TiBr2 in P-3m1, at 300 K by ML-r²SCAN+rVV10 -> four phonon percent of heat carrying phonons scattering 13
trigonal SrWRuO6 in P312, at 300 kelvin by ML-r²SCAN -> four phonon percent of heat carrying phonons scattering 7
monoclinic iron silicon sulfide (Fe2SiS4) in C2/m, at 300 kelvin by ML-r²SCAN+U -> four phonon percent of heat carrying phonons scattering 9
monoclinic Ag2SnSb4N6 in Pm, at 300 kelvin by ML-r²SCAN+rVV10 -> four phonon percent of heat carrying phonons scattering 15
monoclinic KSmP2S7 in P21/c, at 300 kelvin by ML-r²SCAN -> four phonon percent of heat carrying phonons scattering 15
tetragonal BaCdF4 in I41/amd, at 300 kelvin by ML-r²SCAN -> four phonon percent of heat carrying phonons scattering 17
tetragonal Cu2BAlS4 in I-42m, at 300 kelvin by ML-r²SCAN -> four phonon percent of heat carrying phonons scattering 10
triclinic C16H12N2O4S in P-1, at 300 kelvin by ML-r²SCAN+U -> four phonon percent of heat carrying phonons scattering 22